Approximate values from a learned model (not first-principles results):

In2TeS2 (C2/m) by ML-hybrid DFT (HSE06) → estimated direct gap E_g^dir 1.6 eV
Co3Mn4O14 (Cc) by ML-hybrid DFT (HSE06) → estimated direct gap E_g^dir 2.4 eV
Sb4GeS7 (P-3m1) by ML-HSE06+D3 → estimated direct gap E_g^dir 0.7 eV
Au(AsO2)(AsO3)4 (P2_1/c) by ML-HSE06+D3 → estimated direct gap E_g^dir 3.2 eV
Lu4As2O9 (P1) by ML-DFT (r2SCAN) → estimated direct gap E_g^dir 3.4 eV
Li2InRhF8 (P2_12_12) by ML-DFT (r2SCAN) → estimated direct gap E_g^dir 2.4 eV
SrNd2Te4 (P2/m) by ML-hybrid DFT (HSE06) (remark: 4f levels left out) → estimated direct gap E_g^dir 1.3 eV
YCrWO6 (P2_1) by ML-hybrid DFT (HSE06) → estimated direct gap E_g^dir 3.5 eV
Fr3La(PO4)2 (Cmcm) by ML-hybrid DFT (HSE06) → estimated direct gap E_g^dir 6.0 eV
SrAl2Ge2As2 (R-3m) by ML-r²SCAN+rVV10 → estimated direct gap E_g^dir 0.7 eV
AlGeTaO6 (P4_2nm) by ML-hybrid DFT (HSE06) → estimated direct gap E_g^dir 4.0 eV
Mg19Sn2N8TeO2 (P6_3/mmc) by ML-DFT (r2SCAN) → estimated direct gap E_g^dir 1.3 eV